Estimated by a model fitted to DFT

Rh(111) [Fm-3m] on top of PdSi(101) [Pnma] by ML-estimated r2SCAN+rVV10 → work of separation per unit area 3.83 J m⁻²
Pnma PdGe(101) on P63/mmc SrAgP(10-10) by ML-estimated r2SCAN+rVV10 (remark: this method failed a lab check: work of separation) → work of separation per unit area 1.32 J m⁻²
R-3m Sb(0001) on Pm-3m LuMg(110) by ML-estimated r2SCAN+rVV10 → work of separation per unit area 1.35 J m⁻²
NdMg2(110) [Fd-3m] on top of AgGaTe2(110) [I-42d] by ML-estimated r2SCAN+rVV10 (remark: this method failed a lab check: work of separation) → work of separation per unit area 1.72 J m⁻²
ZnV2O6(201) [C2/m] on top of Tm2O2S(0001) [P-3m1] by ML-estimated r2SCAN+rVV10 → work of separation per unit area 1.09 J m⁻²
Ni2Si(100) [Pnma] on top of ZrO2(100) [Pca2_1] by ML-estimated r2SCAN+rVV10 (remark: this method failed a lab check: work of separation) → work of separation per unit area 1.74 J m⁻²
P63/mmc AuSn(10-10) on Pnma BaCu2Se2(100) by ML-estimated r2SCAN+rVV10 (remark: this method failed a lab check: work of separation) → work of separation per unit area 1.28 J m⁻²
HfSiS(001) [P4/nmm] on top of NiMnSb(111) [F-43m] by ML-estimated r2SCAN+rVV10 → work of separation per unit area 1.34 J m⁻²
BAs(100) [F-43m] on top of LaP(100) [Fm-3m] by ML-estimated r2SCAN+rVV10 → work of separation per unit area 1.25 J m⁻²
XeIF7(001) [I4/m] on top of ScN(100) [Fm-3m] by ML-estimated r2SCAN+rVV10 → work of separation per unit area 0.6 J m⁻²
Y2Ti2O7(110) [Fd-3m] on top of LiZnP(110) [F-43m] by ML-estimated r2SCAN+rVV10 → work of separation per unit area 0.66 J m⁻²
Ta(110) [Im-3m] on top of LaGa2(0001) [P6/mmm] by ML-estimated r2SCAN+rVV10 → work of separation per unit area 3.61 J m⁻²
Cmcm YGe3(010) on P21/c NdS2(010) by ML-estimated r2SCAN+rVV10 (remark: this method failed a lab check: work of separation) → work of separation per unit area 1.98 J m⁻²
Pmmn Ag3Sn(100) on P63/mmc Mg(10-10) by ML-estimated r2SCAN+rVV10 → work of separation per unit area 1.76 J m⁻²
Si(110) [Fd-3m] on top of BeS(110) [F-43m] by ML-estimated r2SCAN+rVV10 → work of separation per unit area 0.9 J m⁻²
Sc3InN(110) [Pm-3m] on top of Si3N4(10-10) [P31c] by ML-estimated r2SCAN+rVV10 (remark: this method failed a lab check: work of separation) → work of separation per unit area 2.95 J m⁻²